{"compound": "MgS", "space_group": "F-43m", "system": "As on S's site", "method": "ML-DFT-HSE06", "remark": "further charges may be stable", "transition level above valence band (0/-1) [eV]": 2.19}
{"compound": "BaGe2O2N2", "space_group": "Pbcn, no. 60", "system": "Fe substituting for Ba (FeBa)", "method": "ML-DFT-HSE06", "remark": "further charges may be stable", "transition level above valence band (0/-1) [eV]": 3.35}
{"compound": "Na2HfSi2O7", "space_group": "P-1, no. 2", "system": "Cr substituting for Hf (CrHf)", "method": "ML-DFT-HSE06", "remark": "further charges may be stable", "transition level above valence band (0/-1) [eV]": 2.46}
{"compound": "ekanite (Ca2ThSi8O20)", "system": "Hf substituting for Si (HfSi)", "method": "ML-r²SCAN with HSE06 band edges", "remark": "further charges may be stable", "transition level above valence band (0/-1) [eV]": 6.65}
{"compound": "Ag2O(TeO3)2", "space_group": "Pba2, no. 32", "system": "N substituting for O (NO)", "method": "ML-r²SCAN+rVV10 with HSE06 band edges", "remark": "further charges may be stable", "transition level above valence band (0/-1) [eV]": 1.14}
{"compound": "K3Ag3As2", "space_group": "R-3m, no. 166", "system": "Si substituting for As (SiAs)", "method": "ML-DFT-HSE06", "remark": "further charges may be stable", "transition level above valence band (0/-1) [eV]": 0.81}
{"compound": "Cu2GaFeSe4", "space_group": "I-42m, no. 121", "system": "N substituting for Se (NSe)", "method": "ML-DFT-HSE06", "remark": "further charges may be stable", "transition level above valence band (0/-1) [eV]": 0.10}
{"compound": "Cd3BeS4", "space_group": "P-43m", "system": "P on S's site", "method": "ML-r²SCAN with HSE06 band edges", "remark": "further charges may be stable", "transition level above valence band (0/-1) [eV]": 1.16}